Estimates, from a fitted model

# ML-estimated stiffness coefficient C13 [GPa]; ML-estimated heat conductivity [W/(m K)]; ML-estimated Debye temperature [K]
LaAgTe2 | 38 0.90 188
Dy0.1Ti0.9 | 61 9.9 350
ZnBrF | 19 1.93 224
CsIn0.31Co0.69O2 | 36 1.51 234
Mg0.97Mn0.03O2H2 | 9 13.7 572
Lu16In6Co5 | 49 4.43 211
Ba0.87Mn0.13O2H2 | 21 1.66 278
Ti0.9Ta0.1O2 (I41/amd) | 150 5.0 585
MoO6Pd2 | 150 7.0 393
GaZn2 | 53 65 309
BaMnW3O8 | 90 3.28 356
BaBr0.7Cl0.3F | 34 1.44 228
Zn0.92Ni0.08F2 | 90 4.66 419
Ba4CuO6 | 55 1.46 295
Sc4InGe2AsSe6 | 31 1.22 270
Ca2Al3Ag3Se6S2 | 34 0.484 226